Estimates, from a fitted model

For each compound: ML-estimated band gap [electron-volts]; ML-estimated thermal conductivity λ [W/(m K)]; ML-estimated formation enthalpy per atom [eV/atom]
Cs0.2Rb0.8I: 5.69, 1.04, -1.73
Ge2Ag4PtS7: 1.68, 0.343, -0.33
MoSe1.6Te0.4: 1.44, 16.8, -0.68
Cs2SnI3Cl3: 1.96, 0.459, -1.39
SnSb0.7Bi3.3Te7: 0.20, 0.67, -0.22
Mn0.02Zn0.98V2O6 (C2/m): 1.95, 3.62, -2.26
Ga0.61Sb0.39Se: 1.48, 1.41, -0.55
Ba3Gd2(PSe4)4: 2.28, 0.75, -1.17
Ba2CuGe2O6Cl2: 2.85, 2.17, -2.27
F0.7As0.3Se0.99 (I4/mcm): 2.23, 1.06, -0.84
Ag0.65V0.018Bi0.432I2: 1.55, 0.301, -0.36
Ag3SeBr0.3I0.7: 0.87, 0.218, -0.21
RbTe2Bi: 0.58, 0.68, -0.61
Mn4SeCl6 (Imm2): 4.36, 1.57, -1.44
CsPbBr2.65Cl0.35: 2.40, 0.263, -1.44
MnTi2(PO5)2: 2.46, 2.45, -2.82
Co6S0.2Se0.8Te2O10: 2.56, 2.25, -1.22
NaAsSeS: 1.95, 1.14, -0.64
LiAl2CuSe4: 3.08, 2.27, -1.05
KI0.95Br0.05: 5.98, 1.93, -1.72
Ba4Sc2In2P2Se15: 1.88, 0.58, -1.37
Mn2Sb1.2V0.8O7: 2.06, 2.93, -2.04
Al0.04Ga0.96Se: 2.13, 11.0, -0.88
KSn2Pb3Cl12: 3.83, 0.463, -1.32
Ca5Mg4Cu3As8: 1.26, 2.66, -0.93
La2ZnMoO7: 2.89, 1.65, -2.89
SrLa2Pb3O10: 2.25, 1.39, -2.19
Ga2SiPbS6: 2.78, 0.91, -0.82
YSF0.99Cl0.01: 3.62, 4.18, -3.30
Tb(InSe2)3: 1.00, 0.69, -1.01
Li2Te2O7: 3.85, 5.3, -1.52
RbI0.04P0.96MgO4: 6.78, 1.69, -2.82